ML-r2SCAN+U+rVV10 predicts that Na$_{2}$NiBr$_{4}$ [Cmmm] has an effective hole mass along the crystallographic c axis of 1.99 mₑ.